ML estimates for possibly hypothetical materials

Formula	Method	Interface energy [J/m²]
GaSb(001)/VP interface	ML-DFT-r2SCAN	1.51
TiCu on F-terminated diamond(111)	ML-DFT-r2SCAN	-4.36
InGaAs2(001)/Hf2Cu interface	ML-DFT-r2SCAN	-0.21
ZnTe(001)/Y3Si5 interface	ML-DFT-r2SCAN	-0.03
GaP(110)/TaCo2Ga interface	ML-DFT-r2SCAN	1.62
BeTe(001)/ErAs interface	ML-DFT-r2SCAN	0.35
Si(110)/Ni interface, with segregated P	ML-DFT-r2SCAN	-1.20
CoGa3 on GaSb(110)	ML-DFT-r2SCAN	0.83
H-terminated diamond(111)/Gd interface	ML-DFT-r2SCAN	-0.35
Ga2AsSb(001)/PtIn2 interface	ML-DFT-r2SCAN	0.78
AlGaN2(10-10)/MoP interface	ML-DFT-r2SCAN	2.03
ZnO(10-10)/MgIr2 interface	ML-DFT-r2SCAN	0.24
GaAs(110)/ZrNi2Ga interface	ML-DFT-r2SCAN	0.52
AlGaN2(10-10)/PtSn4 interface	ML-DFT-r2SCAN	1.64
GaAs(110)/VGe2 interface	ML-DFT-r2SCAN	1.09
ZrRu2 on Ge(111)	ML-DFT-r2SCAN	0.20
Ga2AsSb(110)/Co2Si interface	ML-DFT-r2SCAN	1.38
Ga2AsSb(001)/Hf2Ga3 interface	ML-DFT-r2SCAN	0.78
Pt3Sn on Ge(001)	ML-DFT-r2SCAN	-0.21
H-terminated diamond(001)/LaC2 interface	ML-DFT-r2SCAN	1.23
PtSi on AlN(000-1)	ML-DFT-r2SCAN	1.54
ZnSe(110)/TiP interface	ML-DFT-r2SCAN	0.96
GaN(000-1)/Pt2Sn3 interface	ML-DFT-r2SCAN	1.53
SiGe(110)/ErGa3 interface	ML-DFT-r2SCAN	0.60